Ba4Ra3SrDy16O32 (#146) by ML-r2SCAN meta-GGA (remark: 4f levels left out) -> bandgap pressure coefficient αP 19 meV/GPa